Machine-learned estimates follow: all values approximate what the named method would give, and none is a calculation or measurement. Some random noise has been added.

Result for an interface holding B at 2.6 atoms per nm² between Nb(110) and Ti-ended 211 MAX-type Ti2AlN(0001) (remark: this method has passed no lab check, and failed one on pairs that react), estimated r2SCAN+rVV10 level, film-substrate work of separation (including relaxation, with the impurity remaining on the surface where it is more stable): 5.23 J/m2.
Evaluating the relaxed interfacial work of separation for RuAl(110) in contact with orthorhombic perovskite-type SrHfO3(001) across an interface containing 7.4e14 atoms/cm² of Al (remark: not checked against measurements) with estimated r2SCAN gives about 1.7 J/m².
The estimated r2SCAN+rVV10 number for the interfacial work of separation (both surfaces relaxed, impurity retained by the one that binds it more strongly) of Mg(0001) deposited over Ti at an areal density of 7.6 nm^-2 on calcium hexaboride-type LaB6(111) (remark: this method has passed no lab check, and failed one on pairs that react) is 1.8 J/m².
For Cu(111) on ilmenite-type ZnTiO3(0001) with 1.4e15 F atoms per square centimetre between them (remark: not checked against measurements), the estimated r2SCAN relaxed separation energy per unit area is 0.75 J/m2.
System: Cu(111) bonded to orthorhombic perovskite-type LaGaO3(100) with a sheet density of 3.1e14 S atoms per cm² in between (remark: this method failed a lab check: a work of adhesion's change between two substrates); functional: estimated r2SCAN+rVV10; relaxed work of adhesion: 1.03 J/m².
With exchange and correlation described by estimated r2SCAN+rVV10, the interfacial work of separation for Rh(111) on zabuyelite-type Li2CO3(001) with H at an areal density of 6.1 nm^-2 trapped beneath the film (remark: this method failed a lab check: a work of adhesion's change between two substrates) is 0.5 J/m2.
The estimated r2SCAN relaxed interfacial work of separation for an interface holding an amount of F equivalent to 0.82 ML between Nb(110) and HfN(110) (rock salt structure) (remark: not checked against measurements) is 0.5 J/m2.
Estimated r2SCAN+rVV10 predicts the work of separation after relaxation for Al(001) bonded to Ti-ended TiB2(0001) (aluminium diboride structure) with 2/3 ML of S in between (remark: this method has passed no lab check, and failed one on pairs that react) to be 0.94 J/m2.
The predicted relaxed work of separation (impurity left on the energetically preferred surface) for the Sn(100)-on-C49-type TiSi2(001) interface carrying H at a dose of 1.3e15 cm^-2 (remark: not checked against measurements), using estimated r2SCAN, is 0.33 J/m2.
What does estimated r2SCAN+rVV10 give for the relaxed work of adhesion of Na(110) on ruthenium diboride-type OsB2(110) with 9.0 H atoms per square nanometre trapped beneath the film (remark: this method has passed no lab check, and failed one on pairs that react)? 1.56 J/m².
Using estimated r2SCAN, we find that the work of separation (relaxed separated slabs minus the joined interface, per unit area, with the impurity on its preferred side) for the Sn(100)/TaN(001) (rock salt structure) interface after the addition of a sheet density of 8.3e14 Cl atoms per cm² (remark: not checked against measurements) is 0.1 J/m².
The value we adopt for the estimated r2SCAN+rVV10 relaxed work of separation (impurity left on the energetically preferred surface) of TaB(101) (CrB structure) coated with Ag(111), with 4.2 atoms of S per square nanometre at the boundary (remark: this method has passed no lab check, and failed one on pairs that react) is about 0.81 J/m².
The estimated r2SCAN relaxed adhesion energy (work per area to split the interface, minimized over which surface keeps the impurity) for the Nb(110)/Pb-ended tetragonal perovskite-type PbTiO3(100) interface after the addition of an amount of H equivalent to 0.56 ML (remark: not checked against measurements) is 0.5 J/m².
This section concerns tugarinovite-type MoO2(-101) coated with Cu(111), with a sheet density of 8.6e14 O atoms per cm² at the boundary (remark: not checked against measurements), whose interfacial work of separation (both surfaces relaxed, impurity retained by the one that binds it more strongly) in estimated r2SCAN is 1.52 J/m2.
